Approximate values from a learned model for materials that may not exist (not simulated directly):

formula & space group & system & theory & remark & result \\
\hline
Fm-3m CaO(100) on Pm-3m LaAlO3(110) & - & - & ML-r2SCAN+rVV10 with HSE06 band edges & - & valence offset (film less substrate) 1.28 eV \\
La5Ni2Si & I4/mcm & - & ML-r²SCAN & - & estimated band gap 0.00 eV \\
a-HfO2 covered by PdZr & - & - & ML-r²SCAN & a learned potential made the glass & unrelaxed work of separation 3.15 J/m² \\
Ag8 Ce4 O8 S1 Te7 U4 & Pm & - & ML-r²SCAN & - & formation energy -1.93 eV per atom \\
a-Ge32In12Se25Te31 & - & - & ML-r2SCAN+rVV10 & a learned potential made the glass & formation energy -0.14 eV/atom \\
KSrBiTeO6 & Pc & (010) surface & ML-r²SCAN & - & ionization potential 5.78 eV \\
Ni2 Rh1 Si4 & R-3m & - & ML-r²SCAN & - & shear modulus 77 GPa \\
Mg9 Pd2 Sr1 & R-3m & - & ML-r²SCAN & - & plasma frequency 4.09 eV \\
amorphous Sb43Ge5Se27P25 & - & - & ML-r2SCAN+rVV10 & a learned potential made the glass & density 5.05 g/cm³ \\
amorphous Sn60Zn21Zr16Mg3 oxide & - & - & ML-r2SCAN with HSE06's shift & a learned potential made the glass; this method failed a lab check & estimated Tauc gap 2.84 eV \\
Bi7 F8 In1 O32 S8 & C2/m & - & ML-r²SCAN & - & static dielectric constant 22.5 \\
a-Co51B37W12 & - & - & ML-r²SCAN & a learned potential made the glass; the modulus is about 15% above a fully relaxed glass's & Young's modulus 234 GPa \\
a-As29Si19Se52 & - & - & ML-r2SCAN+D3 & a learned potential made the glass & estimated gap without tail states 1.95 eV \\
BaSnO3–SrZrO3 heterointerface, coherently strained to (001)-oriented Ba0.5Sr0.5ZrO3 & - & - & an ML model of a dielectric-dependent hybrid + spin-orbit coupling & this method failed a lab check & electron barrier from the first layer into the second 2.89 eV \\
β-(AlxGa1−x)2O3 (x = 0.75)–β-AlxIn1−xGaO3 (x = 0.5) heterointerface, coherently strained to (−201)-oriented β-Ga2O3 & - & - & an ML model of a dielectric-dependent hybrid + spin-orbit coupling & this method failed a lab check & hole barrier from the first layer into the second -0.75 eV \\
Co3SnB & Pm-3m & - & ML-r²SCAN & - & estimated band gap 0.00 eV \\
amorphous Ge44As7Te49 & - & - & ML-r2SCAN+D3 & a learned potential made the glass & formation energy 0.07 eV/atom \\
Cs2MnO3 & Cmcm & - & ML-r2SCAN+U & - & estimated band gap 1.21 eV \\
La(111)/molybdite-type MoO3(100) stack & - & - & ML-r2SCAN+rVV10 & this method failed a lab check & work of separation 4.02 J/m² \\
TiB2(0001)/cubic GaN(110) stack & - & - & ML-r2SCAN+rVV10 with HSE06 band edges & this method failed a lab check & electron barrier 0.53 eV \\
YInO3/KNbO3 on LaGa0.5Sc0.5O3(001) & - & - & an ML model of a dielectric-dependent hybrid + spin-orbit coupling & this method failed a lab check & hole barrier from the first layer into the second 0.02 eV \\
a-HfSiO4 covered by AuRe & - & - & ML-r²SCAN & a learned potential made the glass; this method failed a lab check & effective work function 4.74 eV \\
Mn1 Rb1 Se3 Y1 & Cmcm & - & ML-r2SCAN+rVV10 & - & formation energy -1.67 eV per atom \\
As2 C3 Y8 & C2/m & - & ML-r²SCAN & - & bulk modulus 73 GPa \\
CuAu3(100)/LuNiSb(110) stack & - & - & ML-r2SCAN+rVV10 with HSE06 band edges & this method failed a lab check & electron barrier 0.28 eV \\
Au1 Ho1 P2 (001) & P4/nmm & - & ML-r²SCAN & - & adsorption energy of OOH by r2SCAN 3.13 eV \\
Ca3 O4 Zn1 & Pmn21 & neutral O monovacancy (VO), O-rich regime & ML-r²SCAN & - & formation energy 5.18 eV \\
Al1 Cd2 Na1 S4 (010) & Cm & - & ML-r²SCAN & - & ionization potential 5.91 eV \\
In0.8125Al0.1875As0.1875Sb0.8125–InxAl1−xSb (x = 0.5625) heterointerface, coherently strained to (001)-oriented In0.5625Al0.4375Sb & - & - & ML-HSE06 + spin-orbit coupling & this method failed a lab check & electron barrier from the first layer into the second 0.50 eV \\
a-Ti0.76Si0.24O0.8N0.8 & - & - & ML-r2SCAN+rVV10 & a learned potential made the glass & density 3.84 g/cm³ \\
Zn0.125Mg0.875S0.875Se0.125–GaAs1−xPx (x = 0.0625) heterointerface, coherently strained to (110)-oriented GaAs & - & - & ML-HSE06 + spin-orbit coupling & this method failed a lab check & electron barrier from the first layer into the second -0.39 eV \\
Al2 Ca5 P6 & Pbam & - & ML-r²SCAN & - & mean electron effective mass 0.46 electron masses \\